{"compound": "Cd4BeSe5", "space_group": "Cmc21", "system": "temperature: 300", "method": "ML-r2SCAN+rVV10", "mean κ_lat at 300 K with no phonon–isotope scattering (r2SCAN phonon BTE) [W/m·K]": 3.4}
{"compound": "(20-21) La2IrTa3O12 surface", "space_group": "P-31m", "method": "ML-DFT (r2SCAN)", "ionization energy [eV]": 5.02}
{"compound": "Nb3Te contact on AlGaN2(000-1)", "method": "ML-r2SCAN with HSE06 band edges", "remark": "this method failed a lab check", "n-type barrier height [eV]": 1.73}
{"compound": "TiN contact on Ge(111)", "method": "ML-r2SCAN with HSE06 band edges", "remark": "this method failed a lab check", "n-type barrier height [eV]": 0.65}
{"compound": "a-Te72Se21Ge7", "method": "ML-r2SCAN+rVV10", "remark": "a learned potential made the glass", "per-atom formation energy [eV/atom]": 0.07}
{"compound": "Re(0001) on LaOBr(001) (matlockite structure)", "method": "ML-r2SCAN+rVV10 with HSE06 band edges", "n-type barrier height [eV]": 1.42}
{"compound": "Mg6O7F5", "space_group": "Amm2", "method": "ML-r2SCAN+U", "formation energy per atom [eV/atom]": -2.71}
{"compound": "(10-11) BaMg2Bi2 surface", "space_group": "P-3m1", "method": "ML-DFT (r2SCAN)", "ionization energy [eV]": 3.80}
{"compound": "GaAl7N8", "space_group": "Cm", "system": "V(Al)^×, Al-rich limit", "method": "ML-DFT (r2SCAN)", "defect formation enthalpy ΔH_f [eV]": 9.49}
{"compound": "tetragonal LiOH(001) on top of tetragonal ZrO2(001)", "method": "ML-r2SCAN+rVV10 with HSE06 band edges", "ΔE_v (LiOH relative to ZrO2) [eV]": 0.81}
{"compound": "Ag(111)/YPO4(100) interface", "method": "ML-r2SCAN+rVV10 with HSE06 band edges", "n-type barrier height [eV]": 3.57}
{"compound": "Hf3(NbO4)2", "space_group": "P21/c", "method": "ML-hybrid DFT (HSE06)", "remark": "without LO-TO splitting", "highest-frequency Γ mode without LO–TO splitting [cm^-1]": 742}
{"compound": "cubic Ge(100) with a hexagonal YB2(10-10) overlayer", "method": "ML-r2SCAN+rVV10", "remark": "this method failed a lab check", "interface separation energy [J/m^2]": 2.92}
{"compound": "2L-Pt2TlS3", "method": "ML-r2SCAN+rVV10", "remark": "this method failed a lab check", "separation work [J/m^2]": 0.486}
{"compound": "YFeSc2O6", "space_group": "R3", "method": "ML-r2SCAN+U", "modulus of elasticity in shear [GPa]": 76}
{"compound": "InP/a-Sm2O3 interface", "method": "ML-r2SCAN with hybrid band edges", "remark": "a learned potential made the glass; this method failed a lab check; 4f levels left out", "conduction-band offset ΔE_c (Sm2O3 relative to InP) [eV]": 2.11}
{"compound": "CdInSb2", "space_group": "I-42d", "method": "ML-hybrid DFT (HSE06)", "estimated bandgap [eV]": 0.00}
{"compound": "a-ZrO2–La interface", "method": "ML-DFT (r2SCAN)", "remark": "a learned potential made the glass", "work of separation W_sep without relaxation [J/m^2]": 3.85}
{"compound": "4H-SiC/a-SmYO3 interface", "method": "ML-r2SCAN with hybrid band edges", "remark": "a learned potential made the glass; this method failed a lab check; 4f levels left out", "conduction-band offset ΔE_c (SmYO3 relative to 4H-SiC) [eV]": -0.23}
{"compound": "Li3Al(BO3)2", "space_group": "P21/c", "system": "for T = 300 K", "method": "ML-DFT (r2SCAN)", "k_L (no isotope scattering) [W/m·K]": 5.5}
{"compound": "Ta on β-Ga2O3(001)", "method": "ML-DFT (r2SCAN)", "interface energy E_int [J/m^2]": -1.33}
{"compound": "amorphous Hf49Ba31Ta20 oxide", "method": "ML-r2SCAN+rVV10", "remark": "a learned potential made the glass", "tensile modulus [GPa]": 81}
{"compound": "LiMg", "space_group": "R-3m", "system": "(0001) surface", "method": "ML-r2SCAN+D4", "γ_surf [J/m^2]": 0.64}
{"compound": "LiAl3O7", "space_group": "Pnma", "method": "ML-r2SCANh", "estimated bandgap [eV]": 4.97}
{"compound": "bcc Mo(110) deposited on rock-salt MgO(100)", "method": "ML-r2SCAN+rVV10 with HSE06 band edges", "remark": "this method failed a lab check", "n-type barrier height [eV]": 3.03}
{"compound": "CaV4Fe2P3O18", "space_group": "Cc", "method": "ML-r2SCAN+U", "remark": "without LO-TO splitting", "highest-frequency Γ mode without LO–TO splitting [cm^-1]": 1089}
{"compound": "a-S54Sb19Ge17Se10", "method": "ML-DFT (r2SCAN)", "remark": "a learned potential made the glass", "static dielectric constant": 11.0}
{"compound": "Cs2SrPuO6", "space_group": "Fm-3m", "method": "ML-DFT (r2SCAN)", "formation energy per atom [eV/atom]": -2.36}
{"compound": "ZnPdScO4", "space_group": "C2/c", "system": "for T = 300 K", "method": "ML-DFT (r2SCAN)", "k_L (no isotope scattering) [W/m·K]": 18.0}
{"compound": "Si0.65625Ge0.34375/Sn on Si0.75Ge0.25(001)", "method": "ML-HSE06 + spin-orbit coupling", "remark": "this method failed a lab check", "ΔE_c (Sn relative to Si0.65625Ge0.34375) [eV]": 0.07}
{"compound": "Na2SnF6", "space_group": "R-3m", "method": "ML-DFT (r2SCAN)", "compression modulus [GPa]": 35.6}
{"compound": "In in the Ag matrix (T = 600 K)", "method": "ML-DFT (r2SCAN)", "GB segregation free energy [eV]": -0.12}